| Compound | Theory | Remark | Elastic modulus [GPa] |
|---|---|---|---|
| non-crystalline In0.14Ge0.36Te0.08S0.42 | ML-r2SCAN+rVV10 | a learned potential made the glass | 36.9 |
| amorphous Sb24Ge38Se38 | ML-r2SCAN+rVV10 | a learned potential made the glass | 32.4 |
| non-crystalline Si0.63Ca0.21Sr0.16O1.63 | ML-r2SCAN+rVV10 | a learned potential made the glass | 66 |
| amorphous P67Co28Nb5 | ML-DFT-r2SCAN | a learned potential made the glass; the modulus is about 15% above a fully relaxed glass's | 122 |
| non-crystalline Ge0.05Sb0.17Se0.78 | ML-r2SCAN+rVV10 | a learned potential made the glass | 15.6 |
| non-crystalline Al0.94Ge0.06O1.53 | ML-r2SCAN+rVV10 | a learned potential made the glass | 162 |
| non-crystalline Sn0.36As0.22Te0.42 | ML-r2SCAN+rVV10 | a learned potential made the glass | 26.6 |
| non-crystalline Si–B–H (39 at.% Si, 33 at.% B and 28 at.% H, ρ = 2.052 g/cm³) | ML-r2SCAN+rVV10 | a learned potential made the glass | 100 |
| non-crystalline Zn0.96Zr0.04O1.04 | ML-r2SCAN+rVV10 | a learned potential made the glass | 89 |
| non-crystalline Ga0.46Nb0.41Si0.13O1.975 | ML-r2SCAN+rVV10 | a learned potential made the glass | 74 |
| amorphous Si39N27P18B16 at 2.835 g/cm³ | ML-r2SCAN+rVV10 | a learned potential made the glass | 187 |
| amorphous As52W10S38 | ML-r2SCAN+rVV10 | a learned potential made the glass | 24.1 |